Formula & Space group & Case & Theory & Result \\
\hline
trigonal potassium barium gallium germanide (K₂Ba₂GaGe₂) & P3̄m1 & (101̄2) face & ML-r²SCAN & CO adsorption energy using the regularized-restored SCAN (r²SCAN) functional -0.8 eV \\
orthorhombic Cr₂Fe₃Ni₃Si & Cmcm & (100) face & an ML model of the study of adsorption in HSE06+D4 (starting from r2SCAN's structures) & S adsorption energy (HSE06+D4) -2.9 eV \\
CdBeTe2 & I-42d & (112) surface & an ML model of the study of adsorption in HSE06 (starting from r2SCAN+rVV10's structures) & S adsorption energy (HSE06) 0.3 eV \\
MgCrS4 & Cmcm & (011) surface & ML-RPBE & DFT (RPBE) adsorption energy for O* 1.4 eV \\
orthorhombic O₂₇P₃Si₄V₃W₂ & Fdd2 & (010) face & an ML model of the study of adsorption in HSE06 (starting from r2SCAN's structures) & S adsorption energy (HSE06) 0.0 eV \\
monoclinic scandium titanium nitride (Sc₂Ti₂N₃) & C2/m & (101̄) face & ML-r²SCAN & CO adsorption energy using the regularized-restored SCAN (r²SCAN) functional -3.3 eV \\
tetragonal CuAuAl intermetallic & I4mm & (001) face & ML-RPBE & DFT (RPBE) adsorption energy for H* 0.1 eV \\
orthorhombic yttrium niobium nitride (YNb₃N₄) & Cmmm & (101) face & ML-BEEF-vdW, on RPBE's structures & CO adsorption energy (BEEF-vdW) -1.1 eV \\
Mg16AlGe7Ir16 & P6/mmm & (10-11) surface & ML-RPBE & DFT (RPBE) adsorption energy for N* -0.2 eV \\
tetragonal strontium cobalt germanide (SrCoGe₃) & I4mm & (100) face & ML-RPBE & CO adsorption energy using the revised PBE functional of Hammer, Hansen and Nørskov -1.8 eV \\
tetragonal barium ruthenium oxide (Ba₂RuO₄) & I4/mmm & (001) face & ML-RPBE & DFT (RPBE) adsorption energy for Cl* -1.0 eV \\
Ge4Se & Immm & (001) surface & ML-RPBE & DFT (RPBE) adsorption energy for H* 0.1 eV \\
hexagonal lanthanum molybdenum germanide (LaMoGe₃) & P6₃/mmc & (0001) face & ML-RPBE & OH adsorption energy using the revised PBE functional of Hammer, Hansen and Nørskov -1.2 eV \\
cubic YZn intermetallic & Pm3̄m & (110) face & ML-RPBE & DFT (RPBE) adsorption energy for H* -0.7 eV \\
ScZrV2Sb2 & I4mm & (110) surface & ML-RPBE & DFT (RPBE) adsorption energy for H* -1.0 eV \\
orthorhombic Pd₃BeZn₂ intermetallic & Cmmm & (010) face & an ML model of the study of adsorption in HSE06+D4 (starting from r2SCAN's structures) & S adsorption energy (HSE06+D4) -0.9 eV \\